Estimates, from a fitted model

compound | ML-estimated elastic stiffness constant C12 [GPa]
SbTeS4 is 14.0
RbCr3I10 is 10.3
Mo3Bi7 is 46.1
Al2HoB2C (I4/mmm) is 81
Li3B0.05N0.95 is 36.6
Nb7.3Ni5.7 (R-3m) is 135
V0.4Ni0.6 is 163
LuCu (Pm-3m) is 58
TiSrK2O4 is 40.6
CuCoEuBaO5 is 93
Mg3In0.5Al1.5Si3O12 is 111
B12Nb0.03Zr0.97 (Fm-3m) is 132
Fe0.78Co0.22 is 141
PtRb2Br6 is 10.4
Fe0.86Ni0.14 is 132
Sr3P (Pm-3n) is 10.8
Fe4AlSr2P5 is 50
MoLuC2 is 134
Hf0.8Y0.2O1.909 is 114
Cu2SnZn is 85
Al0.8Co6.1936Fe0.1264W0.88 is 173
SnBa0.58Ta0.42O3 is 65
Au3Ga is 120
KLiSeO4 (P63) is 23.7